Estimates, from a fitted model

Columns: ML-estimated Debye temperature θ_D [K]; ML-estimated nanoindentation hardness [GPa]; ML-estimated melting point [kelvin]
Sn3Pd5 | 232 4.7 1332
LiMo₂As₂ | 294 5.2 1522
Mo₀.₀₁₀₁Zr₁.₀₀₀₃Hf₀.₀₀₉₇Si₀.₉₇₀₉P₀.₀₀₇₃O₄ | 711 18 2176
Gd₄Er₂O₉ | 373 7.9 2537
Zn₀.₀₅Be₁.₉₅SiO₄ | 913 15 1950
Y₀.₂Lu₀.₈MnSi | 351 7.3 1756
LuScSi | 337 5.5 2132
PrMgGe | 308 3.9 1612
Na₂Ga | 227 1.2 600
Mg3Bi1.7Sb0.3 | 181 0.62 1068
ScBr3 | 165 0.9 1009
Sr₂Ca₆Ti₄TeO₁₅ | 454 6.2 1889
MgBe₁₃ | 1175 7.2 1655
YbRu₃Si₂ | 354 10 2071
As₂CaCu | 267 2.9 1153
Mo0.4921Mn0.2109Fe0.247Cu0.05 | 405 9 1677